Estimated by a model fitted to DFT

Formula  Space group  Case  Theory  Migration barrier [eV]
orthorhombic YF3  -  Ga_i migration, +1 charge state  ML-predicted HSE06 hybrid DFT  0.85
4H-SiC  -  Cu_i migration, neutral  surrogate r2SCAN meta-GGA  0.97
bulk 2H-WS2  -  Li_i migration, +1 charge state  estimated r2SCAN meta-GGA  0.65
zircon-type HfSiO4  -  As_i migration, +1 charge state  ML-predicted r2SCAN meta-GGA  0.5
ZrO2  P21/c  Te migration by the interstitial mechanism, monoclinic, charge 0  ML-predicted HSE06 hybrid DFT  1.97
ordered ferroelectric HfZrO4  -  Ta_i migration, +1 charge state  estimated HSE06 hybrid DFT  2.14
C  Fd-3m  Be migration by the interstitial mechanism, diamond-cubic, charge +2  ML-estimated HSE06 hybrid DFT  1.38
wurtzite BeO  -  Pt_i migration, +2 charge state  ML-r2SCAN meta-GGA  1.54
corundum Al2O3  -  Sc_i migration, +3 charge state  estimated r2SCAN meta-GGA  3.66
TiSi2  Fddd  Lu migration by the vacancy mechanism, C54, on Si's site, paired with a vacancy of Si  estimated r2SCAN meta-GGA  1.8
orthorhombic NiSi  -  H_i migration  ML-r2SCAN meta-GGA  0.49
AlAs  F-43m  C migration by the vacancy mechanism, zinc-blende, on As's site, paired with a vacancy of As, charge +2  ML-estimated r2SCAN meta-GGA  2.67
rhombohedral LiTaO3  -  Pt_i migration, +2 charge state  estimated r2SCAN meta-GGA  1.95
fluorite-type CaF2  -  interstitial vanadium diffusion, +1 charge state  surrogate r2SCAN meta-GGA  1.4
MgO  -  Cd_i migration, neutral  ML-estimated r2SCAN meta-GGA  0.8
polar orthorhombic HfO2  -  vacancy-mediated N diffusion on the O sublattice, -1 charge state  estimated r2SCAN meta-GGA  2.82
zinc-blende ZnS  -  vacancy-mediated W diffusion on the Zn sublattice, -2 charge state  ML-predicted r2SCAN meta-GGA  1.86
TiN  Fm-3m  Si migration by the vacancy mechanism, rock-salt, on N's site, paired with a vacancy of N  ML-predicted r2SCAN meta-GGA  4
Ge  -  vacancy-mediated Cr diffusion on the Ge sublattice, +1 charge state  ML-estimated HSE06 hybrid DFT  1.21
ZnO  -  Sr_i migration, +2 charge state  ML-predicted HSE06 hybrid DFT  0.83
bixbyite In2O3  -  Sn_i migration, +2 charge state  ML-r2SCAN meta-GGA  1.38
BN  F-43m  Ru migration by the interstitial mechanism, zinc-blende, charge 0  estimated HSE06 hybrid DFT  1.63
LaAlO3  R-3c  Pt migration by the interstitial mechanism, rhombohedral, charge 0  ML-predicted r2SCAN meta-GGA  1.41
bulk 2H-WSe2  -  B_i migration, +1 charge state  ML-r2SCAN meta-GGA  1.11